Machine-learning estimates, not calculations

wurtzite AlN (P63mc), nearest-neighbor pair of Sr at an Al site and Hf substituting for Al / ML-predicted HSE06 (remark: shallow levels aren't counted) / ε(0/-1) above the valence band maximum: 5.32 eV
bixbyite In2O3, Ca in place of one In atom paired with the O vacancy / surrogate HSE06 / reaction energy gain for Ca_In(0) + v_O(+2) → Ca_In–v_O(+2): 0.47 eV